Q: What does ML-r²SCAN give for monoclinic Sc6AuAs2Te3 (C2/m, monoclinic)?
A: The estimated band gap is 0.00 eV.